Within ML-r²SCAN, SnZr (space group Cmcm, orthorhombic) (remark: probably metallic, and in good metals electrons carry most of the heat) is found to have a κ_min of 0.63 W/m·K. Al3V2IrU3 (space group P-62m, hexagonal) was studied in ML-r²SCAN (remark: probably metallic, and in good metals electrons carry most of the heat), where its κ_min equals 0.69 W/m·K. Au3Ni4Al2 (space group P-3m1) was studied in ML-r²SCAN (remark: probably metallic, and in good metals electrons carry most of the heat), where its κ_min equals 0.82 W/m·K. MoY2O6 (space group P321, trigonal) was studied in ML-r²SCAN, where its κ_min equals 1.3 W/m·K. Within ML-r²SCAN, Rh3AgV13Hf2La9 (space group P4/mmm, tetragonal) (remark: probably metallic, and in good metals electrons carry most of the heat) is found to have a κ_min of 0.54 W/m·K. Within ML-r²SCAN, Hf2Pd3Cu (space group P4mm) (remark: probably metallic, and in good metals electrons carry most of the heat) is found to have a κ_min of 0.78 W/m·K. TiTa2Cl4 (space group Cmcm) was studied in ML-r²SCAN, where its κ_min equals 0.45 W/m·K. Within ML-r2SCAN+U, Ni2Mn3Mg2Ba2K2F20 (space group P1, triclinic) is found to have a κ_min of 1.0 W/m·K. AlPd2Ti8 (space group C2/m, monoclinic) was studied in ML-r²SCAN (remark: probably metallic, and in good metals electrons carry most of the heat), where its κ_min equals 1.0 W/m·K. Within ML-r²SCAN, Hf2Nb3ZnN (space group Pm-3m) (remark: probably metallic, and in good metals electrons carry most of the heat) is found to have a κ_min of 0.9 W/m·K. Within ML-r²SCAN, B6ClSe2 (space group I4mm) is found to have a κ_min of 1.1 W/m·K. Within ML-r2SCAN+rVV10, LiGe2S5 (space group C2/m, monoclinic) is found to have a κ_min of 0.56 W/m·K. Within ML-r2SCAN+rVV10, InRb6P3S14 (space group C2/c, monoclinic) is found to have a κ_min of 0.43 W/m·K. Zn2AuPt (space group Cmmm, orthorhombic) was studied in ML-r²SCAN (remark: probably metallic, and in good metals electrons carry most of the heat), where its κ_min equals 0.71 W/m·K. Within ML-r²SCAN, Rh8Co (space group I4/mmm) (remark: probably metallic, and in good metals electrons carry most of the heat) is found to have a κ_min of 1.3 W/m·K. Within ML-r²SCAN, Zn5La4P (space group P2/m, monoclinic) (remark: probably metallic, and in good metals electrons carry most of the heat) is found to have a κ_min of 0.49 W/m·K. Within ML-r²SCAN, Be2SiFe (space group P4/mmm) (remark: probably metallic, and in good metals electrons carry most of the heat) is found to have a κ_min of 2.3 W/m·K. Cr5Ni5Rh2 (space group Cm) was studied in ML-r²SCAN (remark: probably metallic, and in good metals electrons carry most of the heat), where its κ_min equals 1.3 W/m·K. Pt3Ca3As (space group Cmcm, orthorhombic) was studied in ML-r²SCAN (remark: probably metallic, and in good metals electrons carry most of the heat), where its κ_min equals 0.56 W/m·K. Within ML-r²SCAN, Ca8Ag2Sn (space group C2/m) (remark: probably metallic, and in good metals electrons carry most of the heat) is found to have a κ_min of 0.43 W/m·K. Mg5VAs3O18 (space group R-3) was studied in ML-r2SCAN+U+rVV10, where its κ_min equals 1.7 W/m·K. Within ML-r²SCAN, Ga5Zn2Sr (space group Immm, orthorhombic) (remark: probably metallic, and in good metals electrons carry most of the heat) is found to have a κ_min of 0.65 W/m·K. Within ML-r²SCAN, Au2SrCa2 (space group Cmm2, orthorhombic) (remark: probably metallic, and in good metals electrons carry most of the heat) is found to have a κ_min of 0.34 W/m·K. PdIn2Mg3 (space group P4/mmm, tetragonal) was studied in ML-r²SCAN (remark: probably metallic, and in good metals electrons carry most of the heat), where its κ_min equals 0.55 W/m·K.